Estimated by a model fitted to DFT

Crystal	Functional	Remark	Result
Fe4N(100) (Pm-3m) on Bi2SiO5(110) (Cmc21)	ML-r2SCAN+rVV10	this method failed a lab check: work of separation	work of interfacial separation 2.29 J/m2
Pnma CaSnO3(100) on Pm-3m TlBr(110)	ML-r2SCAN+rVV10	-	work of interfacial separation 0.9 J/m2
P-6m2 MoP(10-11) on I4/mmm Y2BiO2(101)	ML-r2SCAN+rVV10	-	work of interfacial separation 1.73 J/m2
I4/mcm CoSn2(100) on Pm-3m TaIr3(111)	ML-r2SCAN+rVV10	-	work of interfacial separation 2.7 J/m2
Ca(001) on a C-terminated Ti3AlC(111) (antiperovskite type) substrate	ML-r2SCAN+rVV10	this method has passed no lab check, and failed one on pairs that react	work of separation (WoS) 2.32 J/m2
Be(0001) on KCl(001) (rock salt structure)	ML-r2SCAN+rVV10	this method failed a lab check: a work of adhesion's change between two substrates	work of separation (WoS) 0.31 J/m2
CoGa3(100) (P42/mnm) on TaC(100) (Fm-3m)	ML-r2SCAN+rVV10	-	work of interfacial separation 1.8 J/m2
RhTe(10-10) (P63/mmc) on NaBr(100) (Fm-3m)	ML-r2SCAN+rVV10	this method failed a lab check: work of separation	work of interfacial separation 0.18 J/m2
Cu2HgSiTe4(110) (I-42m) on LaYO3(100) (Pnma)	ML-r2SCAN+rVV10	-	work of interfacial separation 0.82 J/m2
ThN(100) (Fm-3m) on LaSeF(10-10) (P63/mmc)	ML-r2SCAN+rVV10	this method failed a lab check: work of separation	work of interfacial separation 0.95 J/m2
TiW(100) (Fd-3m) [bcc (100)] on OsAs2(010) (Pnnm)	ML-r2SCAN+rVV10	this method failed a lab check: work of separation	work of interfacial separation 3.6 J/m2
Pnma TiSi(110) on Pnma GdAlO3(100)	ML-r2SCAN+rVV10	this method failed a lab check: work of separation	work of interfacial separation 1.71 J/m2